Estimates, from a fitted model

ML-estimated volume per atom [Å³/atom]:
Cu2F14Na5V is 12.72
BLiSe3Sr is 23.3
KNdCr2O8 is 15.13
Ag4CdSb2Se6 is 24.2
Ir3O11V2 is 11.37
GdPd0.4Pt4.6 is 17.35
Ta4.25V0.75W4 is 16.68
CsGaI4 is 45.8
PH3CNOF9 is 11.67
CsGeSe7Y3 is 27.0
GdLiO8W2 is 12.32
Ce3Mg0.5SiS6.3Se0.7 is 23.3
monoclinic Cl4ORe (No. 15) is 24.6
monoclinic H4Mo5Rb4S23Se2 (No. 5) is 23.6
AuO4V2 is 11.39
H2I2O is 22.9
BiLiSrTe3 is 31.3
rhombohedral AsSe3Zn (No. 148) is 24.1
CsCuS4Tb2 is 24.4
H2La3O4Se2Ta is 16.90
KNiC2O4F is 12.89
CrH11C6Se4N2 is 13.15
InPt2Sm is 20.5
Li2Cu(SO4)2 is 11.53